Within ML-r2SCAN meta-GGA, Pd<sub>5</sub>PtCu<sub>2</sub> [Pbam, orthorhombic] is found to have an average volume per atom of 14.2 Å³/atom. Mn<sub>2</sub>HfSe<sub>4</sub> [P2<sub>1</sub>/m, monoclinic] was studied in ML-r2SCAN+rVV10, where its modulus of elasticity in tension equals 64 GPa. Pr3Ru2Pd [P4/mmm] was studied in ML-r2SCAN meta-GGA, where its hyperbolic bandwidth equals 0.000 eV. Within ML-r2SCAN+rVV10, Hf<sub>3</sub>GaBC<sub>2</sub> [P-42m, tetragonal] is found to have a Debye temperature from the mean phonon frequency of 650 K. Co3Cr4(AsO4)6 [P-1] was studied in ML-r2SCAN+U, where its maximum spin moment within an atomic sphere equals 2.63 Bohr magnetons. Tm<sub>2</sub>Al<sub>3</sub>B<sub>10</sub>Os<sub>3</sub>Ru<sub>2</sub> [P-6m2, hexagonal] was studied in ML-r2SCAN meta-GGA (remark: 4f moments left out), where its E(lowest non-FM order) − E(FM) equals 0 meV per magnetic atom. Within ML-r2SCAN meta-GGA, Fr<sub>2</sub>Cr<sub>6</sub>Te<sub>4</sub>O<sub>21</sub> [Pca2<sub>1</sub>, orthorhombic] is found to have a double refraction of 0.190. Sr3Fe8Ni6Pt4N14 [Cmmm] was studied in ML-r2SCAN meta-GGA, where its saturation magnetic polarisation J<sub>s</sub> equals 0.003 T.